At the ML-r²SCAN level, CuPdIn (Pnma, no. 62) shows a G of 30.1 GPa.